{"compound": "rock-salt HoAs (100) on B2 VTc (110)", "method": "ML-r²SCAN+rVV10", "V_CPD [eV]": -0.74}
{"compound": "orthorhombic Ru4Si3 (010) on cubic LaB6 (111)", "method": "ML-r²SCAN+rVV10", "V_CPD [eV]": 0.89}
{"compound": "rhombohedral Y2C (0001) on hexagonal WC (11-20)", "method": "ML-r²SCAN+rVV10", "V_CPD [eV]": -0.87}
{"compound": "P63/mmc Pt2Si3(0001) on Pm-3n Nb3Ge(111)", "method": "ML-r²SCAN+rVV10", "V_CPD [eV]": 0.72}
{"compound": "monoclinic ZrTe3 (001) on orthorhombic Pd7Se4 (010)", "method": "ML-r²SCAN+rVV10", "V_CPD [eV]": 0.00}
{"compound": "fcc Au (111) on C15 HfMo2 (100)", "method": "ML-r²SCAN+rVV10", "V_CPD [eV]": 1.43}
{"compound": "rhombohedral LaCuO3 (11-20) on cubic ScPt (111), fit 2", "method": "ML-r²SCAN+rVV10", "V_CPD [eV]": 2.46}
{"compound": "Pm-3m MgAu(110) on P63/mmc ScTe(10-11)", "method": "ML-r²SCAN+rVV10", "V_CPD [eV]": 1.03}
{"compound": "bcc Nb (110) on tetragonal CuAu (101)", "method": "ML-r²SCAN+rVV10", "V_CPD [eV]": -0.36}
{"compound": "α-Ti3AlC2 (0001) on cubic Ti2C (111)", "method": "ML-r²SCAN+rVV10", "V_CPD [eV]": -0.38}
{"compound": "cubic Nb3Al2C (100) on orthorhombic NiSi (111)", "method": "ML-r²SCAN+rVV10", "V_CPD [eV]": -0.64}
{"compound": "P4/mmm TiAl(001) on Fd-3m YRh2(111), fit 2", "method": "ML-r²SCAN+rVV10", "V_CPD [eV]": 0.94}
{"compound": "tetragonal Mo3B2 (100) on orthorhombic Cu2GeTe3 (121)", "method": "ML-r²SCAN+rVV10", "V_CPD [eV]": -0.41}
{"compound": "cubic LaSn3 (111) on hexagonal TaB2 (0001)", "method": "ML-r²SCAN+rVV10", "V_CPD [eV]": -1.04}
{"compound": "P-3m1 Ta2C(0001) on R-3m PtCoO2(0001)", "method": "ML-r²SCAN+rVV10", "V_CPD [eV]": -0.27}
{"compound": "orthorhombic Pd3S (001) on α-Ga (100)", "method": "ML-r²SCAN+rVV10", "V_CPD [eV]": 0.33}